Estimates, from a fitted model

For each compound: ML-estimated bulk modulus [GPa]; ML-estimated Debye temperature [K]; ML-estimated fusion temperature [K]
BaZn(SeO4)2 is 47.2 310 1100
Ba3Ge16Co4 is 77 290 1100
CuZn2S3 is 82 320 1400
Ge5Te4Se0.7S0.3 [R3m] is 37.3 210 830
Fe(ClO3)3 is 22.8 270 440
ScIn5Ir is 89 240 1400
BiFe2O4F is 106 370 1400
Be2ZnS3 is 93 510 1900
CsCa2Ta3S10 is 32.9 220 1400
Si2BSe is 52 400 1300
ZrCoMo is 176 320 1700
SmSnF7 is 39.6 290 1100
VZnSi2O7 is 133 570 1700
Ni2W is 254 410 1900
KCr(GeO3)2 is 89 460 1600
LaTi4Si12 is 129 640 1800
Gd2Mn2O7 [Fd-3m] is 205 530 2000
LiAl2O5 is 155 860 1500
Gd2Zn3Sn6 is 62 230 980
BiIn2LaO6 [Pnma] is 142 370 1800
Al0.3Ga0.7PO4 is 38.8 430 1200
SrAl2S4 is 41.8 340 1500
Pr6FeBi2 is 49.5 170 1300
Be0.99Zn0.01O [Fm-3m] is 221 1200 2400
KN10 [Im-3] is 15.2 260 410
SrNbS3 is 68 280 1600
Sr2CaNi2(BiO4)2 is 82 320 1600
Au0.73Nb0.27 is 179 220 1600
Au0.54Pd0.46Te2 is 50 180 940
Y6MoSe12 is 62 250 1600
Sc0.98Ti0.02 is 57 350 1700
Ce0.89La0.11O1.9 is 191 450 2700